At the ML-r²SCAN level, the neutral magnesium vacancy (VMg) in La-Mg-Sn-Ru compound La8MgSnRu2 (space group #65) (Mg-rich limit) shows a formation enthalpy of 1.04 eV.

At the ML-r²SCAN level, the Ag-In-Sn compound AgIn2Sn (space group #12) shows a shear modulus of elasticity of 12.2 GPa.

According to ML-r2SCAN with hybrid band edges, amorphous Ga0.6Zr0.4O1.46N0.16 on GaN (remark: a learned potential made the glass; this method failed a lab check) has a conduction-edge offset (Ga0.6Zr0.4O1.46N0.16 relative to GaN) of 1.07 eV.

At the ML-r2SCAN+rVV10 level, AgCd2GaS4 (silver cadmium gallium sulfide) (space group #121) shows an incompressibility of 67 GPa.

According to ML-r2SCAN+rVV10, BaSrAu2As2 (barium strontium gold arsenide) (space group #71) has a formation energy from the elements of -1.03 eV per atom.

At the ML-HSE06 + SOC level, the junction between GaSb0.4375As0.5625 and Mg0.875Cd0.125Se on a (001) GaSb substrate (remark: this method failed a lab check) shows a band offset CBM(Cd0.125Mg0.875Se) − CBM(GaAs0.5625Sb0.4375) of 0.66 eV.

At the ML-r²SCAN level, Mg6Mn2Ag5Sb (magnesium manganese silver antimonide) (space group #2) shows an incompressibility of 64 GPa.

According to ML-r²SCAN, a stack with a mixed oxide of cerium (75%) and praseodymium (25%) between amorphous SiO2 and amorphous HfO2 (remark: a learned potential made the glass; this method failed a lab check; the HfO2 is largely crystalline) has a ΔVth of -0.500 V.

According to ML-r²SCAN, a (11-21)-oriented surface of MgZn2S3 (magnesium zinc sulfide) (space group #189) has an IP of 6.39 eV.

At the ML-r2SCAN+rVV10 level, amorphous Sb71O15In14 oxide (remark: a learned potential made the glass) shows a Young's modulus of 79 GPa.

At the ML-r2SCAN+U level, K2CaSiO4 (space group #1) shows an incompressibility of 51.9 GPa.

At the ML-r2SCAN+rVV10 level, a (100)-oriented surface of BaAgScSe3 (barium silver scandium selenide) (space group #11) (from the bulk band edges) shows an IP of 4.44 eV.

According to ML-r²SCAN, Te–S glass (35 at.% Te and 65 at.% S) (remark: a learned potential made the glass) has a static relative permittivity of 14.6.

At the ML-DD-RSH-CAM level, a silicon self-interstitial (Si_i) in ordered Ge0.25Si0.75C (space group #31) (remark: further charges may be stable) shows a (+1/0) defect level above the top of the valence band of 2.59 eV.

At the ML-r2SCAN0 level, Lu4Ba3Se9 (lutetium barium selenide) (space group #34) shows a formation energy from the elements of -2.29 eV per atom.

According to ML-r²SCAN, FeC2 (iron carbide) (space group #11) has an incompressibility of 262 GPa.